Estimates, from a fitted model

# ML-estimated thermal conductivity [W/(m K)]
Fe1.97Li0.03GeO4, 4.3
Er2Gd2Lu2Ge6O21 (C2/m), 3.3
Ca(HS)2, 7.1
CuNiS2, 7.4
Zr0.7Ti0.3CoSe, 3.2
LaSBr, 1.1
La0.9Sc0.1B6.2, 90
BaIn2GeSe6, 0.54
Te0.9Se0.1 (P3121, no. 152), 1.5
Zn3S4, 2.5
SeF4, 1.3
CaLaSO, 22
LiZn4Sb3, 2.3
Pt1.032Nb3S1.5Te4.5, 1.6
RbGaTe2, 1.2
TlAuBr4, 0.43